Estimates for ideal, clean interfaces

crystal & method & remark & work of separation [J/m²] \\
\hline
Fm-3m Al(100) on P21/c XeF4(10-2) & ML-r2SCAN+rVV10 & this method failed a lab check: work of separation & 5.34 \\
W(111) (Im-3m)/TiAl3(101) (I4/mmm) stack & ML-r2SCAN+rVV10 & - & 4.62 \\
MnPt(110) (P4/mmm)/ZrRu(110) (Pm-3m) stack & ML-r2SCAN+rVV10 & - & 4.11 \\
HoHg(110) (Pm-3m)/SiO2(001) (P41212) stack & ML-r2SCAN+rVV10 & this method failed a lab check: work of separation & 2.67 \\